Q: What does ML-r2SCAN+rVV10 give for Ag₁₆Se₅₅S₂₉ glass (at.%) (remark: a learned potential made the glass)?
A: The energy of formation ΔEf is 0.11 eV atom⁻¹.

Task: estimate the ML-r2SCAN+rVV10 result for (Ta₂O₅)₀.₇₂(La₂O₃)₀.₂₈ glass (remark: a learned potential made the glass).
Answer: energy of formation ΔEf -3.26 eV atom⁻¹

Task: estimate the ML-r2SCAN meta-GGA result for amorphous Ti43Fe29B16Ta12 (remark: a learned potential made the glass).
Answer: energy of formation ΔEf -0.08 eV atom⁻¹

Task: estimate the ML-r2SCAN+rVV10 result for amorphous O13Mg13Se74 (remark: a learned potential made the glass).
Answer: energy of formation ΔEf -0.38 eV atom⁻¹

Q: What does ML-r2SCAN+rVV10 give for amorphous Na68Si32 oxynitride with 22% N (remark: a learned potential made the glass)?
A: The energy of formation ΔEf is -2.12 eV atom⁻¹.

Task: estimate the ML-r2SCAN+rVV10 result for Si₄₆H₃₄C₁₆N₄ glass (density 2.418 g/cm³) (remark: a learned potential made the glass).
Answer: energy of formation ΔEf 0.07 eV atom⁻¹

Task: estimate the ML-r2SCAN+rVV10 result for Ge₃₇Te₁₅Se₄₈ glass (at.%) (remark: a learned potential made the glass).
Answer: energy of formation ΔEf -0.12 eV atom⁻¹

Task: estimate the ML-r2SCAN+rVV10 result for Al₀.₆₇Y₀.₂₅Si₀.₀₈O₀.₆₁₆N₀.₆₁₆ glass (remark: a learned potential made the glass).
Answer: energy of formation ΔEf -2.36 eV atom⁻¹